Sb2TeSe2 (space group R3m), (0001) surface by ML-r²SCAN => surface energy 0.08 J/m2
Hg3As2Se6 (space group I-43m), (110) surface by ML-r2SCAN+rVV10 => ionization energy 5.69 eV
crystalline Zr3AlN4 on an a-ZrO2 substrate, interfacial oxygen 7 nm⁻² by ML-r²SCAN (remark: a learned potential made the glass; this method failed a lab check) => effective work function 4.15 eV
TlAg3 (space group I4/mmm), (001) surface by ML-r²SCAN => work function 3.97 eV
Ba2BO3Cl (space group P-3m1) by ML-HSE06 => electronic permittivity 2.85
NiSrBaO3 (space group C2/c), (010) surface, from the bulk band edges by ML-r²SCAN => ionization energy 2.68 eV
Zn3Mn2Ge (space group P63/mmc), (11-22) surface by ML-r²SCAN => surface energy 1.07 J/m2
AlW4Be14Au16Ir10 (space group I4/m) by ML-r²SCAN => predicted band gap 0.00 eV